Predictions of a model fitted to DFT

Ti2SnO6 (space group P21/c) | an ML model of an independent-particle absorption spectrum (r²SCAN, shifted to HSE06's gap) | real part of the complex refractive index at 589 nm: 2.33